A fitted model's guesses for real and hypothetical materials

compound	method	remark	formation energy [eV/atom]
amorphous Si60La17Mg16Cu7 oxynitride with 23% N	ML-DFT (r2SCAN)	a learned potential made the glass	-2.6